At the ML-r2SCAN level, Hf2Zn3Al (Pmm2) shows an imaginary part of the interband dielectric function at 5 eV of 13.